At the ML-r2SCAN+rVV10 level, rhombohedral barium manganese uranium sulfide (Ba$_3$MnUS$_6$) in R$\bar{3}$c (at 300 K) shows a phonon thermal conductivity κ$_{ph}$ in grains of size 100 nm of 1.38 W m-1 K-1.
According to ML-r2SCAN+rVV10, RbHgRhCl6 in P312 has a magnetic moment of 0.002 Bohr magnetons per atom.